Approximate values from a learned model for real and hypothetical materials (not calculations).

Compound	Space group	System	Functional	Remark	Result
Cu8ScIn7Se8S8	C2	-	ML-HSEsol	-	ion-clamped dielectric constant 7.46
orthorhombic Rb2ZnS2	Ibam	-	ML-r2SCAN+rVV10	-	enthalpy of formation -1.27 eV atom⁻¹
Nb solute in Pt at 650 K	-	-	ML-DFT (r2SCAN)	-	free energy of solute segregation to grain boundaries -0.06 eV
Ge–Si–As–S glass (23 at.% Ge, 15 at.% Si, 41 at.% As and 21 at.% S)	-	-	ML-r2SCAN+D3	a learned potential made the glass	formation energy per atom -0.08 eV atom⁻¹
film of W on diamond(111)	-	-	ML-DFT (r2SCAN)	-	interface energy per unit area 3.92 J/m²
YAl3(BO3)4	R32	Ti on Al's site	ML-r2SCAN with HSE06 band edges	further charges may be stable	ε(+1/0) − E_v 4.01 eV
monoclinic ordered SnTe0.75S0.25	Pm	temperature: 300	ML-r2SCAN+rVV10	-	directionally averaged lattice thermal conductivity κ_l at 300 K for a monoisotopic composition (Peierls–Boltzmann equation, r2SCAN) 1.14 W/m-K
a-La0.7Ti0.3O1.41N0.16 deposited on GaN	-	-	ML-r2SCAN with hybrid band edges	a learned potential made the glass; this method failed a lab check	ΔE_c (barrier for electrons) 1.53 eV
trigonal Cr2SbTe6	P-31m	-	ML-r2SCAN+rVV10	-	predicted band gap 0.00 eV
monoclinic Zn4Fe2O7	C2/m	-	ML-r2SCAN+U	-	direction-averaged coefficient of linear thermal expansion (CLTE) at 300 K 5.3 ×10⁻⁶ K⁻¹
bilayer Ta2PdI6	-	-	ML-r2SCAN+rVV10	this method failed a lab check	work of separation 0.248 J/m²
amorphous Al85Mg11S4 oxide	-	-	an ML model of a learned potential	-	density 2.90 g/cm³
monoclinic Y2Ru2In	C2/c	-	ML-DFT (r2SCAN)	-	incompressibility 103 GPa
amorphous Ge35Si9S32Se24	-	-	ML-r2SCAN+rVV10	a learned potential made the glass	formation energy per atom -0.27 eV atom⁻¹
KNbO3/K0.5Na0.5Nb0.5Sb0.5O3 heterojunction, coherently strained to (001)-oriented SrTiO3	-	-	an ML model of a dielectric-dependent hybrid + spin-orbit coupling	this method failed a lab check	E_v(KNbO3) - E_v(K0.5Na0.5Nb0.5Sb0.5O3) 0.47 eV
bilayer ZnGa2Te4	-	-	ML-r2SCAN+rVV10	this method failed a lab check	work of separation 0.280 J/m²
V3Rh on 4H-SiC(0001)	-	-	ML-r2SCAN with HSE06 band edges	this method failed a lab check	E_c − E_F at the interface 1.09 eV
orthorhombic LaYMgO4	P2_12_12_1	-	ML-DFT (r2SCAN)	-	enthalpy of formation -3.48 eV atom⁻¹
PbTiO3/K0.5Ag0.5TaO3 on SrTiO3(001)	-	-	an ML model of a dielectric-dependent hybrid + spin-orbit coupling	this method failed a lab check	E_v(PbTiO3) - E_v(K0.5Ag0.5TaO3) 0.88 eV
hexagonal TiZr3SnB2O2	P6_3mc	-	ML-DFT (PBEsol)	-	incompressibility 181 GPa
Co7Bi8RhSe14S2	P-3m1	-	ML-DFT (r2SCAN)	-	predicted band gap 0.06 eV
orthorhombic Y2Mo3O12 (yttrium molybdate)	Pbcn	nitrogen atom occupying an oxygen lattice site	ML-r2SCAN with HSE06 band edges	further charges may be stable	ε(0/-1) − E_v 2.61 eV
monoclinic Tl3IBrF	P2_1/m	(100)-oriented surface	ML-r2SCAN+rVV10	-	ionization energy 5.55 eV
orthorhombic Y3CN2	Immm	(011)-oriented surface	ML-BEEF-vdW, on RPBE's structures	-	H adsorption energy (BEEF-vdW) -1.05 eV